Rough figures, taken from calculations and perturbed at random

When Al on B's site next to Al on B's site in hexagonal BN is calculated with approximate HSE06 (remark: Al_B–Al_B(0) has rearranged away from the named sites; Al_B–Al_B(-1) has rearranged away from the named sites), the 0/-1 level, VBM-referenced is 4.56 eV.

We ran approximate HSE06 on the 1NN complex of N substituting for O with the Ge_Zr substitutional defect in monoclinic ZrO2 (space group P21/c) and found that its transition level above valence band (+1/-1) is 2.57 eV.

We ran approximate HSE06 on an interstitial O atom and the Nb_Hf substitutional defect on neighbouring sites in monoclinic HfO2 (remark: the host may rearrange around Nb_Hf–O_i(-3)) and found that its energy of the -2/-3 transition above the valence band top is 4.72 eV.